Values estimated by a neural network for known or invented materials (not calculations).

RaCaCrH7 (space group P21/c, #14)
functional: ML-DFT-HSE06
electronic polarizability volume: 15.4 Å³ per formula unit

AgIn3P2S2 (space group P-4m2, #115)
functional: ML-r²SCAN and r²SCAN+rVV10
electronic polarizability volume: 33.8 Å³ per formula unit

Fr2U3O8(TeO3)2 (space group P-1)
functional: ML-DFT-r2SCAN
electronic polarizability volume: 44.8 Å³ per formula unit

Y8GeSi7O28 (space group Cm)
functional: ML-DFT-HSE06
electronic polarizability volume: 45.3 Å³ per formula unit

BaCuHgCl3F3 (space group C2/c, #15)
functional: ML-r²SCAN+U and HSE06
electronic polarizability volume: 17.7 Å³ per formula unit

Na2VZnW4S12 (space group P63/mcm)
functional: ML-DFT-HSE06
electronic polarizability volume: 60.6 Å³ per formula unit

Be2LaTaO6 (space group C2/m, #12)
functional: ML-DFT-HSE06
electronic polarizability volume: 13.0 Å³ per formula unit

calcium tellurite (space group P21/c, #14)
functional: ML-DFT-HSE06
electronic polarizability volume: 8.7 Å³ per formula unit